At the ML-DFT-r2SCAN level, a neutral Bi vacancy in Bi4Si3O12 (I-43d) (Bi-rich) shows a defect formation enthalpy ΔH_f of 8.0 eV.
At the ML-DFT-r2SCAN level, a neutral missing Al atom in Ta₄AlC₂ (Cmcm, orthorhombic) (at the Al-rich extreme) shows a defect formation enthalpy ΔH_f of 2.3 eV.
According to ML-DFT-r2SCAN, a neutral missing Al atom in LaNiAl₄ (Cmcm, orthorhombic) (at the Al-rich extreme) has a defect formation enthalpy ΔH_f of 1.6 eV.
According to ML-r2SCAN+rVV10, a neutral missing Sn atom in Cd₃Ag₈Sn₃Ge₂Te₁₈ (Pmm2, orthorhombic) (at the Sn-rich extreme) has a defect formation enthalpy ΔH_f of 2.0 eV.
According to ML-DFT-HSE06, a neutral missing O atom in YAsO₃ (Pnma, orthorhombic) (at the O-rich extreme) has a defect formation enthalpy ΔH_f of 4.2 eV.
According to ML-DFT-r2SCAN, a neutral missing Ga atom in Sc₂GaHf₂N₃ (P6₃/mmc, hexagonal) (at the Ga-rich extreme) has a defect formation enthalpy ΔH_f of 2.8 eV.
At the ML-DFT-r2SCAN level, a neutral Sb vacancy in Ti2FeCo4Sb2P2Ru (P-4m2) (Sb-rich) shows a defect formation enthalpy ΔH_f of 3.3 eV.
At the ML-DFT-r2SCAN level, a neutral missing Ta atom in Ta₄Ni₂O (Fd-3m, cubic) (at the Ta-rich extreme) shows a defect formation enthalpy ΔH_f of 2.3 eV.